Neural-network predictions for materials that may not exist (not first-principles results)

| Compound | Method | Remark | Bond length (mean) [Å] |
|---|---|---|---|
| amorphous Si68B32 oxide | ML-r2SCAN+rVV10 | a learned potential made the glass | 1.551 |
| amorphous tantalum aluminum hafnium zirconium oxide (Ta0.54Al0.25Hf0.13Zr0.08O2.145) | ML-r2SCAN+rVV10 | a learned potential made the glass | 1.968 |
| amorphous Ni78Si17Al5 oxynitride with 50% N | ML-r2SCAN+rVV10 | a learned potential made the glass | 2.064 |
| W-Ti-Co glass (39 at.% Ti and 6 at.% Co, balance W) | ML-r²SCAN | a learned potential made the glass | 2.873 |
| amorphous W63Ge31Si6 oxide | ML-r2SCAN+rVV10 | a learned potential made the glass | 1.808 |
| amorphous Sb20Sn29Ge12Te39 | ML-r2SCAN+rVV10 | a learned potential made the glass | 2.860 |
| amorphous In50Si22W20Ga8 oxide | ML-r2SCAN+rVV10 | a learned potential made the glass | 1.977 |
| amorphous Zr70Fe30 oxide | ML-r2SCAN+rVV10 | a learned potential made the glass | 2.110 |